monolayer MoSSe (S side down)/Pb(111) was studied in ML-r2SCAN+rVV10, where its unrelaxed work of separation W<sub>sep</sub> equals 0.46 J/m^2.

monolayer GeS/MoSi<sub>2</sub>(110) was studied in ML-r2SCAN+rVV10, where its unrelaxed work of separation W<sub>sep</sub> equals 1.44 J/m^2.

monolayer phosphorene/Ru(10-11) was studied in ML-r2SCAN+rVV10, where its unrelaxed work of separation W<sub>sep</sub> equals 4.95 J/m^2.

Within ML-r2SCAN+rVV10, monolayer SnS on HfN(100) is found to have an unrelaxed work of separation W<sub>sep</sub> of 1.93 J/m^2.

Within ML-r2SCAN+rVV10, monolayer α-In<sub>2</sub>Se<sub>3</sub> (octahedral In down)/Pd(111) is found to have an unrelaxed work of separation W<sub>sep</sub> of 1.64 J/m^2.

Within ML-r2SCAN+rVV10, monolayer PtSe<sub>2</sub>/Cd(10-10) is found to have an unrelaxed work of separation W<sub>sep</sub> of 0.50 J/m^2.

monolayer SnS/PdTe<sub>2</sub> was studied in ML-r2SCAN+rVV10, where its unrelaxed work of separation W<sub>sep</sub> equals 0.39 J/m^2.

monolayer BiOI/Cd(10-10) was studied in ML-r2SCAN+rVV10, where its unrelaxed work of separation W<sub>sep</sub> equals 0.30 J/m^2.

monolayer HfSe2 on IrTe2 was studied in ML-r2SCAN+rVV10, where its unrelaxed work of separation W<sub>sep</sub> equals 0.28 J/m^2.

Within ML-r2SCAN+rVV10, monolayer SnS2 on Ti2CCl2 is found to have an unrelaxed work of separation W<sub>sep</sub> of 0.23 J/m^2.

monolayer GaS on Tl(10-10) was studied in ML-r2SCAN+rVV10, where its unrelaxed work of separation W<sub>sep</sub> equals 0.29 J/m^2.

monolayer BiOCl/Tl(0001) was studied in ML-r2SCAN+rVV10, where its unrelaxed work of separation W<sub>sep</sub> equals 0.33 J/m^2.

monolayer SnSe2 on Ir(110) was studied in ML-r2SCAN+rVV10, where its unrelaxed work of separation W<sub>sep</sub> equals 4.90 J/m^2.

Within ML-r2SCAN+rVV10, monolayer HfSe<sub>2</sub>/Ga(010) is found to have an unrelaxed work of separation W<sub>sep</sub> of 0.61 J/m^2.

monolayer SnO/MoSi<sub>2</sub>(110) was studied in ML-r2SCAN+rVV10, where its unrelaxed work of separation W<sub>sep</sub> equals 1.30 J/m^2.

monolayer α-In<sub>2</sub>Se<sub>3</sub> (tetrahedral In down)/Ru(10-11) was studied in ML-r2SCAN+rVV10, where its unrelaxed work of separation W<sub>sep</sub> equals 4.20 J/m^2.

monolayer SnSe2 on HfTe2 was studied in ML-r2SCAN+rVV10, where its unrelaxed work of separation W<sub>sep</sub> equals 0.22 J/m^2.

monolayer SnS/Tl(10-10) was studied in ML-r2SCAN+rVV10, where its unrelaxed work of separation W<sub>sep</sub> equals 0.45 J/m^2.

Within ML-r2SCAN+rVV10, monolayer SnS<sub>2</sub>/Mo(110) is found to have an unrelaxed work of separation W<sub>sep</sub> of 7.72 J/m^2.

monolayer Bi<sub>2</sub>Se<sub>3</sub>/VTe<sub>2</sub> was studied in ML-r2SCAN+rVV10, where its unrelaxed work of separation W<sub>sep</sub> equals 0.26 J/m^2.

monolayer h-BN/Sb(0001) was studied in ML-r2SCAN+rVV10, where its unrelaxed work of separation W<sub>sep</sub> equals 0.23 J/m^2.

Within ML-r2SCAN+rVV10, monolayer PbI<sub>2</sub>/ZrC(100) is found to have an unrelaxed work of separation W<sub>sep</sub> of 0.30 J/m^2.

monolayer PtSe<sub>2</sub>/CoSi<sub>2</sub>(111) was studied in ML-r2SCAN+rVV10, where its unrelaxed work of separation W<sub>sep</sub> equals 0.71 J/m^2.

monolayer PbI<sub>2</sub>/Os(0001) was studied in ML-r2SCAN+rVV10, where its unrelaxed work of separation W<sub>sep</sub> equals 0.61 J/m^2.

monolayer SnSe<sub>2</sub>/TiN(100) was studied in ML-r2SCAN+rVV10, where its unrelaxed work of separation W<sub>sep</sub> equals 1.16 J/m^2.

Within ML-r2SCAN+rVV10, monolayer MoSi<sub>2</sub>N<sub>4</sub>/Pt<sub>3</sub>Sn(111) is found to have an unrelaxed work of separation W<sub>sep</sub> of 0.47 J/m^2.

Within ML-r2SCAN+rVV10, monolayer PtTe<sub>2</sub>/ZrSiSe is found to have an unrelaxed work of separation W<sub>sep</sub> of 0.32 J/m^2.

monolayer HfSe<sub>2</sub>/TiTe<sub>2</sub> was studied in ML-r2SCAN+rVV10, where its unrelaxed work of separation W<sub>sep</sub> equals 0.26 J/m^2.

monolayer Bi<sub>2</sub>Se<sub>3</sub>/TaSe<sub>2</sub> was studied in ML-r2SCAN+rVV10, where its unrelaxed work of separation W<sub>sep</sub> equals 0.26 J/m^2.

monolayer WSSe (Se side down)/Sn(101) was studied in ML-r2SCAN+rVV10, where its unrelaxed work of separation W<sub>sep</sub> equals 0.36 J/m^2.

monolayer ZrS3 on VN(100) was studied in ML-r2SCAN+rVV10, where its unrelaxed work of separation W<sub>sep</sub> equals 0.71 J/m^2.

Within ML-r2SCAN+rVV10, monolayer SnS/Ru(0001) is found to have an unrelaxed work of separation W<sub>sep</sub> of 2.34 J/m^2.